Approximate values: calculated results with some random noise added.

We consider the Ge(Y)-V(O) complex in C-type Y2O3, for which the approximate hybrid DFT (HSE06) metastable trap level Et − Ev (0/−1) is about 4.44 eV.
With exchange and correlation described by approximate hybrid DFT (HSE06), the metastable trap depth Ec − Et (+2/+1) for the C(O)-Ga(Al) complex in α-Al2O3 (R-3c) is 5.3 eV.
With approximate PBE0, the trap level Et − Ev (+2/0) for the Hf(Zr)-O(i) complex in monoclinic ZrO2 (P2_1/c) is 1.11 eV.
When the Ta(Sn)-Zn(Sn) complex in rutile SnO2 (P4_2/mnm) is treated with approximate hybrid DFT (HSE06), the binding energy Eb ((Ta(Sn)–Zn(Sn))^{0} from Ta(Sn)^{+1} + Zn(Sn)^{-1}, isolated defects minus complex) is about 1.2 eV.
Estimated trap level Et − Ev (+1/0) for the La(Zr)-Sc(Zr) complex in baddeleyite (ZrO2) (remark: the host may rearrange around La_Zr–Sc_Zr(+1); a lower state of La_Zr–Sc_Zr(+1) may be missing; the host may rearrange around La_Zr–Sc_Zr(0)) (approximate hybrid DFT (HSE06)): about 0.86 eV.
The approximate hybrid DFT (HSE06) prediction for the trap level Et − Ev (+2/+1) of S on P's site next to Si on In's site in zinc-blende InP (F-43m) is about 1.20 eV.
With the approximate r²SCAN+rVV10 with HSE06 band edges functional, the Ec(BaMgF4) - Ec(Sr3BiN) for the orthorhombic BaMgF4(010)/cubic Sr3BiN(110) heterojunction works out to 1.0 eV.
The predicted trap level Et − Ev (+4/+3) for the C(O)-In(Ga) complex in beta-Ga2O3 (C2/m) (remark: C_O–In_Ga(+4) may not be converged), using approximate DFT (r2SCAN), is 0.26 eV.
Q: What is the approximate hybrid DFT (HSE06) change in band lineup (In0.5Ga0.5P minus GaAs) for Bi replacing As or P at the interface of In0.5Ga0.5P grown on GaAs(001) (1.56×10¹⁴ per cm²)? A: 0.00 eV.
With the approximate r²SCAN (Ansatz, on VASP's structure, k points: 3) functional, the segregation energy ΔE_seg vs. bulk for B_Ge at the a-Ti0.50(Si,Ge)0.50/Si0.5Ge0.5 interface (wide sample 6, plane 1, site 6, neighbors: 1 Ti, 1 Ge, 2 Si) works out to about 0.07 eV.
Density functional theory with approximate hybrid DFT (HSE06) puts the E_seg (from bulk Ge) for the lithium interstitial defect at the interface formed by GaAs on the (110) face of germanium (1.46×10¹⁴ per cm²) at about -0.03 eV.
